compound, theory, unrelaxed work of separation [J/m²]
monolayer PdSe2 on NiSi2(111), ML-r2SCAN+rVV10, 1.84
1L MoSSe (S side down) on a TiTe2 electrode, ML-r2SCAN+rVV10, 0.28
monolayer ZrSe2 on TiTe2, ML-r2SCAN+rVV10, 0.27
1L BiOI on a Cu3Au(111) electrode, ML-r2SCAN+rVV10, 0.47
1L arsenene on an Ag(111) electrode, ML-r2SCAN+rVV10, 0.83
monolayer WSi2N4 on Pd(110), ML-r2SCAN+rVV10, 0.77
1L MoSSe (S side down) on an Au(100) electrode, ML-r2SCAN+rVV10, 0.76
1L ZrNCl on a Pt(100) electrode, ML-r2SCAN+rVV10, 0.44
monolayer WS2 on Ag(110), ML-r2SCAN+rVV10, 0.70
monolayer MoS2 on Sb(01-12), ML-r2SCAN+rVV10, 0.36
1L α-In2Se3 (octahedral In down) on a Ru(0001) electrode, ML-r2SCAN+rVV10, 2.13
monolayer GaTe on ZrTe2, ML-r2SCAN+rVV10, 0.24